Learned estimates of DFT results for known or invented materials (not first-principles results):

According to ML-r2SCAN+rVV10, Mo(SbO4)2 (space group P-3m1) has a me*[001] of 1.68 m₀.

According to ML-r2SCAN+rVV10, Y3Lu3Br14O2 (space group P3m1) has a me*[001] of 4.5 m₀.

At the ML-r2SCAN level, F6 Fe1 Pb1 Rb1 (space group P3) shows a me*[001] of 39 m₀.

According to ML-r2SCAN+U, Co2 Hf3 O12 V1 (space group Pm) has a me*[001] of 14.0 m₀.

At the ML-r2SCAN+rVV10 level, Ag3 Cl7 Pb2 (space group Cmc2₁) shows a me*[001] of 1.84 m₀.

According to ML-r2SCAN, CaMnHf2Se6 (space group P2/m) has a me*[001] of 2.00 m₀.

According to ML-r2SCAN+rVV10, Rb3SrCd2Cl9 (space group P-3m1) has a me*[001] of 0.46 m₀.

According to ML-r2SCAN+rVV10, Al2 Hf1 Se5 (space group C2/m) has a me*[001] of 1.85 m₀.

According to ML-r2SCAN, O7 Os1 Tb3 (space group Cmcm) has a me*[001] of 1.22 m₀.

At the ML-r2SCAN+rVV10 level, lead tetrafluoride (PbF₄) (space group Ccce) shows a me*[001] of 0.47 m₀.

According to ML-r2SCAN+rVV10, Ba3 S6 Tl1 U1 (space group R3̄c) has a me*[001] of 3.9 m₀.

At the ML-r2SCAN level, Ga3 Ir1 Mg2 O8 (space group P1̄) shows a me*[001] of 0.38 m₀.

According to ML-r2SCAN+rVV10, I1 La1 Mg1 Pb1 (space group R3̄m) has a me*[001] of 3.0 m₀.

According to ML-r2SCAN+rVV10, I1 O1 Rb3 (space group P6₃/mmc) has a me*[001] of 0.35 m₀.

At the ML-r2SCAN level, CoSc7F12 (space group R-3) shows a me*[001] of 6.8 m₀.

At the ML-r2SCAN+rVV10 level, Zr4CrInSb4S17 (space group P1) shows a me*[001] of 3.7 m₀.

According to ML-r2SCAN, Ca1 Li2 N4 Zr2 (space group R3̄m) has a me*[001] of 1.16 m₀.

According to ML-r2SCAN+rVV10, Cl7 H7 Te2 Y6 (space group P3m1) has a me*[001] of 3.9 m₀.

At the ML-r2SCAN level, cesium tungstate (Cs₂WO₄) (space group Ama2) shows a me*[001] of 0.62 m₀.

At the ML-r2SCAN+U+rVV10 level, Cl9 Fe2 Na3 (space group P6₃/mmc) shows a me*[001] of 20.5 m₀.

At the ML-r2SCAN+rVV10 level, Ag6 Br9 Cs1 Li2 (space group C2) shows a me*[001] of 0.39 m₀.

At the ML-r2SCAN+U level, Mn3 O8 Si1 (space group Immm) shows a me*[001] of 1.38 m₀.

At the ML-r2SCAN+rVV10 level, Rb2YbMnBr6 (space group R3) shows a me*[001] of 3.4 m₀.

At the ML-r2SCAN level, H8 Hg2 K1 Rb3 (space group P3̄m1) shows a me*[001] of 0.63 m₀.

At the ML-r2SCAN+rVV10 level, Mg1 Rb2 Sb2 Sr1 (space group P4̄m2) shows a me*[001] of 0.239 m₀.

According to ML-r2SCAN, Ga1 Ge1 O3 (space group P3̄1m) has a me*[001] of 0.274 m₀.

At the ML-r2SCAN+U+rVV10 level, Ca1 Cd1 Cl16 Mg6 (space group R3̄m) shows a me*[001] of 0.56 m₀.

At the ML-r2SCAN level, At6 Cu1 H6 Lu1 Na5 Pt1 (space group P3̄m1) shows a me*[001] of 1.63 m₀.

According to ML-r2SCAN+rVV10, HfRe4Pd2W2O24 (space group P-3m1) has a me*[001] of 15.7 m₀.

According to ML-r2SCAN+U+rVV10, Cl12 Cr2 In1 Sc1 (space group P6̄2m) has a me*[001] of 9.5 m₀.

According to ML-r2SCAN+rVV10, Cl6 K1 Pb1 Sb1 (space group P312) has a me*[001] of 1.07 m₀.

At the ML-r2SCAN+rVV10 level, Lu1 Rb1 Te2 (space group P6₃/mmc) shows a me*[001] of 0.68 m₀.